We used a machine-learned model to estimate what the named method would give for every value below; these are not calculations or measurements. Some random noise has been added.

Going by ML-HSE06, the incremental binding energy (separate cluster and interstitial minus the combined complex, all neutral) for an interstitial F atom trapped by a cluster of two Se substituted next to a vacancy in germanium should be 1.97 eV.
The short answer is that the ML-HSE06 pair binding energy (neutral charge states, negative if unbound) for a complex of Cd on a host lattice site and Hf at an interstitial site at nearest-neighbour separation in silicon is about 2.1 eV.
We consider one Al atom in an interstitial position added to a vacancy decorated with three Al on adjacent substitutional sites in silicon, for which the ML-HSE06 neutral-interstitial binding energy is about 2.7 eV.
Note that the ML-HSE06 binding energy (energy released when two neutral defects form a neutral pair) for the 1NN complex of In at a site normally held by Si with the F_i defect in SiGe (F-43m) is 0.9 eV.
The ML-HSE06 result for the interstitial-to-cluster binding energy of the complex formed when one Zr atom in an interstitial position joins a dopant-vacancy complex of composition In4V in silicon (remark: all defects neutral) is 0.9 eV.
In this work, the binding energy (separated minus paired, all defects neutral) for P at a site normally held by Ge as a nearest neighbour of an extra Cu atom between lattice sites in Ge at the ML-HSE06 level is 0.6 eV.
At the ML-HSE06 level, the trapping energy (energy released when the neutral cluster binds one more neutral interstitial) for an interstitial Ta atom bound to the SeV cluster in silicon is 3.13 eV.
The ML-HSE06 binding energy for a complex of a single Mn atom replacing Ge and substitutional Re at nearest-neighbour separation in germanium (remark: all defects neutral) is 2.0 eV.
At the ML-HSE06 level, the pairwise binding energy for the nearest-neighbour pair of interstitial Au and an interstitial Hf atom in Si (Fd-3m) (remark: all defects neutral) is 1.2 eV.
ML-HSE06 | a dopant-vacancy complex of composition Al2V in Ge after capturing Pd at an interstitial site | trap binding energy (last interstitial only, all species neutral, positive if trapped) | about 3.6 eV
Within the ML-HSE06 approximation, the interstitial trapping energy for an extra Cu atom between lattice sites held at a dopant-vacancy complex of composition Zn2V in silicon (remark: all defects neutral) takes the value 2.58 eV.
The short answer is that the ML-HSE06 binding energy (separated minus paired, all defects neutral) for the C-on-Si substitution in the first coordination shell of an interstitial Sc atom in SiGe is 1.2 eV.
Note that the ML-HSE06 neutral-pair binding energy (positive when the pair is more stable than its separate neutral parts) for the nearest-neighbour configuration of an interstitial Mn atom and the Te-on-Ge substitution in germanium is 0.73 eV.
Within the ML-HSE06 approximation, the interstitial detachment energy (cost of moving the added interstitial far from the cluster, all species neutral) for the Co interstitial attached to a single Zn2V defect in Ge (Fd-3m) takes the value 2.18 eV.
